Estimates, from a fitted model

# ML-estimated band gap [eV]; ML-estimated shear modulus [GPa]; ML-estimated thermal conductivity λ [W/(m K)]
In1.1Zn0.9O3 2.92, 59, 11
Ni2InTaO6 2.99, 83, 4.9
Cr2BaGeSe6 1.11, 22.0, 0.8
La1.33Ba0.67NiO4 2.12, 60, 3.1
W0.3Ti0.7Br3 1.36, 6.3, 0.68
Cs3ZnCl0.25Br4.75 5.56, 6.3, 0.47
ZrNa2TeO6 3.64, 86, 3.7
Mn2Rb5SbAs4S14 1.87, 11.0, 0.78
MnNiMgO4 1.79, 75, 5.8
SAs0.96Sb0.04 2.17, 7.9, 1.3
Ag0.95Rb0.05GaO2 2.62, 45.5, 5.2
Se0.53SnS0.47 (Pnma) 0.95, 20.8, 1.2
CoNbO6PtYb 2.17, 61, 2.9
iron(III) sulfide (Fe2S3) 0.82, 37.9, 5.1
Cs2Ga8Se13 2.69, 16.0, 0.9
Ta0.99Cr0.01O2 0.41, 100, 4.3
Nb2Cs5Br9O4 2.70, 6.0, 0.45
Mo0.99Nb0.01S2 1.85, 39.2, 78
Rb2AgSb3Se6 1.34, 10.8, 0.47
PdKBr4 1.62, 5.3, 0.9
Y10S14O (I4_1/acd) 2.80, 35.7, 2.2
S2Tm 1.91, 48.5, 2.6
Ca2CuS3 1.97, 32.2, 1.9
F2 6.13, 3.52, 2.3